# Learned estimates of DFT results (not first-principles results)

NaLiSn2Br3Cl3 (space group R3)
functional: ML-r²SCAN+rVV10
remark: without LO-TO splitting
ω_max(Γ): 288 cm-1

LaYGa2O6 (space group Pmc21)
functional: ML-DFT-r2SCAN
remark: without LO-TO splitting
ω_max(Γ): 682 cm-1

Ra3Os2O9 (space group R-3m)
functional: ML-DFT-PBEsol
remark: without LO-TO splitting
ω_max(Γ): 770 cm-1

Rb4CaBiI3 (space group P4/nmm)
functional: ML-r²SCAN+rVV10
remark: without LO-TO splitting
ω_max(Γ): 190 cm-1

Ca3V2O8 (space group P4/mmm)
functional: ML-DFT-r2SCAN
remark: without LO-TO splitting
ω_max(Γ): 937 cm-1

YWN3 (space group C2/c)
functional: ML-DFT-HSE06
remark: without LO-TO splitting
ω_max(Γ): 1054 cm-1

SrY4S7 (space group Cm)
functional: ML-DFT-r2SCAN
remark: without LO-TO splitting
ω_max(Γ): 332 cm-1

RbAu(MoO4)2 (space group C2/m)
functional: ML-DFT-r2SCAN
remark: without LO-TO splitting
ω_max(Γ): 978 cm-1

Sr6CuSb2 (space group P-62m)
functional: ML-DFT-r2SCAN
remark: without LO-TO splitting
ω_max(Γ): 149 cm-1

BaGaSi (space group P2221)
functional: ML-r²SCAN+rVV10
remark: without LO-TO splitting
ω_max(Γ): 351 cm-1

Sc2V2GaCu3O10 (space group P-1)
functional: ML-r²SCAN+U
remark: without LO-TO splitting
ω_max(Γ): 714 cm-1

C18H18Cl2N2O2 (space group Cmc21)
functional: ML-DFT-r2SCAN
remark: without LO-TO splitting
ω_max(Γ): 3254 cm-1